Machine-learning estimates for known or invented materials (not calculations):

Crystal; Space group; Functional; Result
Gd2WO6; P42/mnm; ML-r2SCAN; mean lattice thermal conductivity with one isotope of each element at 300 K by the Boltzmann equation in r2SCAN 5.7 W/(m K)
HfAl₂; P3; ML-r2SCAN; plasma frequency 2.13 eV